Machine-learning estimates, not calculations

When Fe (110) in contact with GaN (10−10) (wurtzite structure) is calculated with surrogate r2SCAN+rVV10 (remark: this method failed its lab check), the work of separation is 2.77 J m⁻².